compound  space group  method  result
CuScS2  P63/mmc  ML-r2SCAN, quasi-harmonic to first order  direction-averaged linear expansion coefficient α_L(300 K) computed with the r2SCAN functional 9.6 ppm/K
Ni2MnTe  P-6m2  ML-r2SCAN, quasi-harmonic to first order  direction-averaged linear expansion coefficient α_L(300 K) computed with the r2SCAN functional 17.6 ppm/K
Mg3WN3  Cmcm  ML-DFT (r2SCAN)  average linear thermal expansivity at T = 300 K 9.5 ppm/K
Fe3B  Cmcm  ML-DFT (r2SCAN)  average linear thermal expansivity at T = 300 K 9.6 ppm/K
Ba3H2As4O14  C2/c  ML-r2SCAN, quasi-harmonic to first order  direction-averaged linear expansion coefficient α_L(300 K) computed with the r2SCAN functional 11.6 ppm/K
Ca2Al7  R-3m  ML-r2SCAN, quasi-harmonic to first order  direction-averaged linear expansion coefficient α_L(300 K) computed with the r2SCAN functional 16.4 ppm/K
SrLaOF3  P4/nmm  ML-r2SCAN, quasi-harmonic to first order  direction-averaged linear expansion coefficient α_L(300 K) computed with the r2SCAN functional 16.1 ppm/K
Hf3Mg4Zr3P5N5  Cm  ML-r2SCAN, quasi-harmonic to first order  direction-averaged linear expansion coefficient α_L(300 K) computed with the r2SCAN functional 8.0 ppm/K
Ba3Ca4FeS6O27  Cmcm  ML-r2SCAN, quasi-harmonic to first order  direction-averaged linear expansion coefficient α_L(300 K) computed with the r2SCAN functional 14.1 ppm/K
CuAu2SbO4  P1  ML-r2SCAN, quasi-harmonic to first order  direction-averaged linear expansion coefficient α_L(300 K) computed with the r2SCAN functional 7.1 ppm/K
Ti5Te4  I4/m  ML-DFT (r2SCAN)  average linear thermal expansivity at T = 300 K 14.6 ppm/K
ZrRuP  P-62m  ML-DFT (r2SCAN)  average linear thermal expansivity at T = 300 K 8.5 ppm/K
SrPt4Si4  I422  ML-r2SCAN, quasi-harmonic to first order  direction-averaged linear expansion coefficient α_L(300 K) computed with the r2SCAN functional 7.9 ppm/K
Mn6FeCoSi3N3  P4/nmm  ML-r2SCAN, quasi-harmonic to first order  direction-averaged linear expansion coefficient α_L(300 K) computed with the r2SCAN functional 10.5 ppm/K
Ni16Sn15SiO48  R3  ML-r2SCAN+U  average linear thermal expansivity at T = 300 K 6.3 ppm/K
Mg6MnN5  P63/mcm  ML-r2SCAN, quasi-harmonic to first order  direction-averaged linear expansion coefficient α_L(300 K) computed with the r2SCAN functional 8.7 ppm/K
Sr2LaDy2YTe4Se4  R3m  ML-r2SCAN, quasi-harmonic to first order  direction-averaged linear expansion coefficient α_L(300 K) computed with the r2SCAN functional 11.3 ppm/K
Hf2Co2In  P4/mbm  ML-DFT (r2SCAN)  average linear thermal expansivity at T = 300 K 9.4 ppm/K
Li6BeO4  P42/nmc  ML-r2SCAN, quasi-harmonic to first order  direction-averaged linear expansion coefficient α_L(300 K) computed with the r2SCAN functional 16.8 ppm/K
NaN4  Immm  ML-r2SCAN+rVV10, quasi-harmonic to first order  direction-averaged linear expansion coefficient α_L(300 K) computed with the r2SCAN functional 38.7 ppm/K
Lu3Fe2Si3  Cmcm  ML-r2SCAN, quasi-harmonic to first order  direction-averaged linear expansion coefficient α_L(300 K) computed with the r2SCAN functional 9.8 ppm/K
Sr5Sc2TiO10  Pmmn  ML-DFT (r2SCAN)  average linear thermal expansivity at T = 300 K 10.9 ppm/K
V2SiO4  C2/m  ML-r2SCAN, quasi-harmonic to first order  direction-averaged linear expansion coefficient α_L(300 K) computed with the r2SCAN functional 6.6 ppm/K
Zr12BiPt2NO2  Pnnm  ML-DFT (r2SCAN)  average linear thermal expansivity at T = 300 K 8.2 ppm/K
LiRhS2  P-3m1  ML-r2SCAN, quasi-harmonic to first order  direction-averaged linear expansion coefficient α_L(300 K) computed with the r2SCAN functional 17.4 ppm/K
Ag2MgSnS4  I-42m  ML-DFT (r2SCAN)  average linear thermal expansivity at T = 300 K 5.0 ppm/K
RbBaO3  I4/mcm  ML-r2SCAN, quasi-harmonic to first order  direction-averaged linear expansion coefficient α_L(300 K) computed with the r2SCAN functional 25.7 ppm/K
kotoite-type Mn3(BO3)2  -  ML-r2SCAN+U  average linear thermal expansivity at T = 300 K 9.4 ppm/K
Ti2AlSc  P63/mmc  ML-DFT (r2SCAN)  average linear thermal expansivity at T = 300 K 9.0 ppm/K
FeNi4Al3  Im-3m  ML-r2SCAN, quasi-harmonic to first order  direction-averaged linear expansion coefficient α_L(300 K) computed with the r2SCAN functional 11.5 ppm/K
SrLi7Y2In12  P31m  ML-r2SCAN, quasi-harmonic to first order  direction-averaged linear expansion coefficient α_L(300 K) computed with the r2SCAN functional 21.2 ppm/K
Sc2CS  Fd-3m  ML-r2SCAN+rVV10  average linear thermal expansivity at T = 300 K 9.0 ppm/K